Task: estimate the ML-r2SCAN result for InScOS₂ (space group P4/nmm) (remark: without LO-TO splitting).
Answer: highest optical phonon frequency at Γ 585 1/cm

Task: estimate the ML-r2SCAN result for Mg₃ZrNi₄ (space group P4/mmm).
Answer: Drude plasma energy ħΩ_p 4.42 eV

Q: What does ML-r2SCAN give for WC on InGaAs₂(001)?
A: The specific interfacial energy is 2.50 J m-2.

Task: estimate the ML-r2SCAN+rVV10 result for amorphous Bi₀.₅H₀.₄₁C₀.₀₉ (ρ = 1.875 g/cm³) (remark: a learned potential made the glass).
Answer: formation energy 0.03 eV atom⁻¹